Machine-learning estimates (not calculations).

Ba2InSbSe2 (Pnma)
functional: ML-hybrid DFT (HSE06)
estimated band gap: 1.00 eV

C5H5N9O6 (P-1)
functional: ML-hybrid DFT (HSE06)
estimated band gap: 3.20 eV

CuMgCoO4 (Imma)
functional: ML-hybrid DFT (HSE06)
estimated band gap: 2.17 eV

ScInO3 (C2)
functional: ML-DD-RSH-CAM
estimated band gap: 5.44 eV